Estimates for ideal, clean interfaces

Pnma MoGe2 (001) on top of P2_1/m Ir4Si5 (001) | surrogate r2SCAN+rVV10 | work of separation per unit area 4.03 J/m²
F-43m BeSe(110) on Fm-3m BaF2(110) | surrogate r2SCAN+rVV10 | work of separation per unit area 0.28 J/m²